A fitted model's guesses for materials that may not exist.

We ran ML-r²SCAN+rVV10 with HSE06 band edges on a trigonal AgScSe2(0001)/hexagonal WSe2(0001) stack and found that its conduction band offset of AgScSe2 with respect to WSe2 is 0.95 eV. We ran ML-r²SCAN+rVV10 on Y4InTe2S in P-3m1, No. 164 and found that its optical reflectivity R at 550 nm is 36.5 %. When the magnesium zirconium carbide MgZr2C in P63/mmc, No. 194 is calculated with ML-r²SCAN, the localised surface plasmon Q factor (−ε_1/ε_2) for 633 nm light is 0.15. We ran ML-r²SCAN on YCu3S3 in P21212 and found that its ionic dielectric constant is 6.6.